ML estimates for possibly hypothetical materials.

We ran ML-r2SCAN+U on NiReO3 (space group P-1) (T/K = 300) and found that its heat capacity at constant volume (Cv) is 3.0 MJ/(m³ K).

We ran ML-r2SCAN on SrO2 (space group P21) (at 300 K) and found that its heat capacity at constant volume (Cv) is 2.3 MJ/(m³ K).